According to ML-DFT-HSE06, monoclinic Ga4P6O21 [C2, No. 5] has an estimated electronic band gap of 6.79 eV.
According to ML-HSE06 with spin-orbit coupling, Be2GeAl5As4 [Cm] has an estimated electronic band gap of 0.13 eV.
At the ML-DFT-HSE06 level, triclinic C13H18N2O2S [P-1, No. 2] shows an estimated electronic band gap of 4.26 eV.
At the ML-HSEsol level, rhombohedral HfNa2TeO6 [R-3, No. 148] shows an estimated electronic band gap of 4.89 eV.